Surrogate-model predictions for real and hypothetical materials.

Calculations on melt-quenched amorphous TiO2-ZnO-Nb2O5 (molar ratio 63.8:29.8:6.4) with ML-r²SCAN+rVV10 (remark: a learned potential made the glass) yield a modulus of elasticity in tension of 110 GPa.

Calculations on WRu6Ga5 [Cmmm] with ML-r2SCAN meta-GGA yield a predicted band-gap energy of 0.00 eV.